Predictions of a model fitted to DFT for real and hypothetical materials

C22H30N4O12Ga3 (space group P-1); ML-r²SCAN + SOC; conduction-band spin-splitting constant α 0.0000 eV Å
AsCuO<sub>4</sub>Rb<sub>2</sub> (space group No. 11); ML-r²SCAN + SOC; conduction-band spin-splitting constant α 0.0000 eV Å